Estimated by a model fitted to DFT

At the surrogate r2SCAN+rVV10 level, Fm-3m Rh2P(100) on Pnnm In4Se3(010) (remark: this method failed a lab check: work of separation) shows an ideal work of separation (W_sep) of 1.38 J m-2.

At the surrogate r2SCAN+rVV10 level, a CrB(021)/KErTe2(11-20) junction (remark: this method failed a lab check: work of separation) shows an ideal work of separation (W_sep) of 1.68 J m-2.

At the surrogate r2SCAN+rVV10 level, a LaZn5(0001)/Ba2PCl(0001) junction (remark: this method failed a lab check: work of separation) shows an ideal work of separation (W_sep) of 0.49 J m-2.

According to surrogate r2SCAN+rVV10, a PdCu3(100)/Ta2Te3(20-1) junction has an ideal work of separation (W_sep) of 1.36 J m-2.

According to surrogate r2SCAN+rVV10, Pnnm CuSe2(010) on R-3m SnSb2Te4(0001) (remark: this method failed a lab check: work of separation) has an ideal work of separation (W_sep) of 0.31 J m-2.

According to surrogate r2SCAN+rVV10, an YIr2(100)/InI(010) junction (remark: this method failed a lab check: work of separation) has an ideal work of separation (W_sep) of 2.04 J m-2.

At the surrogate r2SCAN+rVV10 level, a Bi2SiO5(110)/CaS(100) junction shows an ideal work of separation (W_sep) of 0.87 J m-2.

According to surrogate r2SCAN+rVV10, a Ni2Si(100)/LaRh2(110) junction has an ideal work of separation (W_sep) of 3.67 J m-2.

According to surrogate r2SCAN+rVV10, Pb(111) on top of W2C(111) (remark: this method has passed no lab check, and failed one on pairs that react) has a separation work of 2.03 J m-2.

At the surrogate r2SCAN+rVV10 level, an Ir(111)/Ta3Al2C(110) junction shows an ideal work of separation (W_sep) of 5.48 J m-2.

According to surrogate r2SCAN+rVV10, an AlF3(0001)/CaMg2Sb2(0001) junction has an ideal work of separation (W_sep) of 1.2 J m-2.

At the surrogate r2SCAN+rVV10 level, Ta(110) on top of Hf-ended HfB2(0001) (remark: this method has passed no lab check, and failed one on pairs that react) shows a separation work of 4.96 J m-2.